Machine-learning estimates, not calculations

calcium hexafluoroplatinate (011̄2) covered by orthorhombic bismuth vanadate (001) was studied in surrogate r2SCAN+rVV10, where its separation work equals 0.73 J/m2. Within surrogate r2SCAN+rVV10, silver(111) covered by yttrium dodecaboride (100) is found to have a separation work of 1.84 J/m2. zinc phosphide (001) covered by Ga₂AsP(001) [zincblende (100)] was studied in surrogate r2SCAN+rVV10, where its separation work equals 1.13 J/m2. Within surrogate r2SCAN+rVV10, I4/mcm CuAl2(101) on P-3m1 Sb2Te(0001) is found to have a separation work of 0.85 J/m2. Zn(0001) on NiGe(111) (MnP structure) was studied in surrogate r2SCAN+rVV10 (remark: this method has passed no lab check, and failed one on pairs that react), where its ideal work of separation (W_sep) equals 1.38 J/m2. Within surrogate r2SCAN+rVV10, vanadium phosphide (101̄0) covered by ZrRu(110) is found to have a separation work of 3.5 J/m2. Within surrogate r2SCAN+rVV10, Zr₃AlN(021) covered by HfRu(110) is found to have a separation work of 3.87 J/m2. C2/c BiVO4(010) on Fm-3m NaF(100) was studied in surrogate r2SCAN+rVV10, where its separation work equals 0.38 J/m2. cadmium oxide (100) covered by germanium selenide (100) was studied in surrogate r2SCAN+rVV10, where its separation work equals 0.64 J/m2. Within surrogate r2SCAN+rVV10, Pm-3m BaMoO3(111) on P63/mmc MoS2(0001) (remark: this method failed a lab check: work of separation) is found to have a separation work of 2.25 J/m2. tantalum triselenide (001) covered by palladium silicide (101̄0) was studied in surrogate r2SCAN+rVV10, where its separation work equals 1.15 J/m2. calcium fluoride (111) covered by tantalum monoboride (010) was studied in surrogate r2SCAN+rVV10 (remark: this method failed a lab check: work of separation), where its separation work equals 1.1 J/m2. Within surrogate r2SCAN+rVV10, RbLuSe₂(0001) covered by iron(111) (remark: this method failed a lab check: work of separation) is found to have a separation work of 0.07 J/m2. Within surrogate r2SCAN+rVV10, Ba₄Ta₂O₉(0001) covered by magnesium(0001) (remark: this method failed a lab check: work of separation) is found to have a separation work of 0.27 J/m2. Zr₅Al₃C(101̄0) covered by Gd₂BiO₂(001) was studied in surrogate r2SCAN+rVV10, where its separation work equals 2.52 J/m2. Within surrogate r2SCAN+rVV10, magnesium(0001) covered by Pt₃Si(111̄) is found to have a separation work of 3.12 J/m2. Within surrogate r2SCAN+rVV10, Cu₃VS₄(110) covered by titanium dioxide (100) [P4₂/mnm] is found to have a separation work of 0.68 J/m2. rubidium azide (100) covered by PdCoO₂(011̄2) was studied in surrogate r2SCAN+rVV10 (remark: this method failed a lab check: work of separation), where its separation work equals 0.8 J/m2. Cmcm FeAl6(100) on Cmcm NbB(001) was studied in surrogate r2SCAN+rVV10, where its separation work equals 3.85 J/m2. Within surrogate r2SCAN+rVV10, Fm-3m PtSn2(111) on Pm-3m BaSnO3(100) (remark: this method failed a lab check: work of separation) is found to have a separation work of 1.14 J/m2. copper dialuminide (211) covered by V₃B₄(001) was studied in surrogate r2SCAN+rVV10, where its separation work equals 3.98 J/m2. Within surrogate r2SCAN+rVV10, lithium zinc nitride (110) covered by titanium trialuminide (112) (remark: this method failed a lab check: work of separation) is found to have a separation work of 2.3 J/m2. Within surrogate r2SCAN+rVV10, F-43m TiCoSb(100) on Fm-3m LiCl(100) is found to have a separation work of 0.53 J/m2. Fm-3m Al(110) on P-4m2 AlGaAs2(112) [zincblende (110)] was studied in surrogate r2SCAN+rVV10 (remark: this method failed a lab check: work of separation), where its separation work equals 1.1 J/m2. Pt₅Se₄(001) covered by Nb₄N₅(001) was studied in surrogate r2SCAN+rVV10, where its separation work equals 1.44 J/m2. trigonal silica(101̄1) covered by iron(110) was studied in surrogate r2SCAN+rVV10 (remark: this method failed a lab check: work of separation), where its separation work equals 2.6 J/m2. MgAl₂Se₄(0001) covered by Cu₃Sn(001) was studied in surrogate r2SCAN+rVV10 (remark: this method failed a lab check: work of separation), where its separation work equals 0.27 J/m2. copper antimony disulfide (100) covered by NbIr(101) was studied in surrogate r2SCAN+rVV10 (remark: this method failed a lab check: work of separation), where its separation work equals 2.58 J/m2. copper dialuminide (110) covered by titanium disilicide (010) [Fddd] was studied in surrogate r2SCAN+rVV10, where its separation work equals 2.68 J/m2. Within surrogate r2SCAN+rVV10, Fm-3m YB12(100) on P4/nmm SnO(001) (remark: this method failed a lab check: work of separation) is found to have a separation work of 1.27 J/m2. Within surrogate r2SCAN+rVV10, LaRh₂(111) covered by NbGa₃(101) is found to have a separation work of 3.22 J/m2. Within surrogate r2SCAN+rVV10, lead fluoride (110) covered by zinc indium telluride (100) is found to have a separation work of 0.23 J/m2.